As4Ba2In2Sr in C2/m, temperature: 300 K by ML-r²SCAN+rVV10 => heat-capacity-weighted phonon–phonon linewidth in per cent of frequency 2.07
Mn2O14PTa3Ti in P3m1, temperature: 300 K by ML-r²SCAN+U => heat-capacity-weighted phonon–phonon linewidth in per cent of frequency 3.26
La2SSe2 in Cmcm, temperature: 300 K by ML-r2SCAN meta-GGA => heat-capacity-weighted phonon–phonon linewidth in per cent of frequency 1.96
Sr2Be2AlCuO6 in I4/mmm, at 300 K by ML-r2SCAN meta-GGA => heat-capacity-weighted phonon–phonon linewidth in per cent of frequency 2.60
BiScTe3 in Pnma, temperature: 300 K by ML-r²SCAN+rVV10 => heat-capacity-weighted phonon–phonon linewidth in per cent of frequency 2.04
BeGa2Ge2N8SnW in P1, temperature: 300 K by ML-r2SCAN meta-GGA => heat-capacity-weighted phonon–phonon linewidth in per cent of frequency 0.81
AlO4V in Cmcm, temperature: 300 K by ML-r²SCAN+U => heat-capacity-weighted phonon–phonon linewidth in per cent of frequency 1.01
LiNaO in I4/mmm, at 300 K by ML-r²SCAN+rVV10 => heat-capacity-weighted phonon–phonon linewidth in per cent of frequency 2.82
Al4S3 in Pnnm, at 300 K by ML-r²SCAN+rVV10 => heat-capacity-weighted phonon–phonon linewidth in per cent of frequency 2.10
BaKO4Pa in I4mm, temperature: 300 K by ML-r2SCAN meta-GGA => heat-capacity-weighted phonon–phonon linewidth in per cent of frequency 5.35
Cl2F2NaPd in P-1, temperature: 300 K by ML-r2SCAN meta-GGA => heat-capacity-weighted phonon–phonon linewidth in per cent of frequency 5.20
LiNpSe2 in R-3m, temperature: 300 K by ML-r2SCAN meta-GGA => heat-capacity-weighted phonon–phonon linewidth in per cent of frequency 4.52
AlCa3MnO9Zr in Pnma, temperature: 300 K by ML-r²SCAN+U => heat-capacity-weighted phonon–phonon linewidth in per cent of frequency 2.51
GeO2Sr in Pm, temperature: 300 K by ML-r2SCAN meta-GGA => heat-capacity-weighted phonon–phonon linewidth in per cent of frequency 2.87
H2LiO4P in Pna21, temperature: 300 K by ML-r2SCAN meta-GGA => heat-capacity-weighted phonon–phonon linewidth in per cent of frequency 3.75
YVO4 in C2/m, at 300 K by ML-r²SCAN+U => heat-capacity-weighted phonon–phonon linewidth in per cent of frequency 3.81